formula & symmetry & theory & remark & result \\
\hline
Rb3Sb2Sm & Pccm, No. 49 & ML-DFT (r2SCAN) & - & bulk modulus K 14.1 GPa \\
BeSn/Al$_2$O$_3$ stack & - & ML-DFT (r2SCAN) & a learned potential made the glass; this method failed a lab check & EWF 3.88 eV \\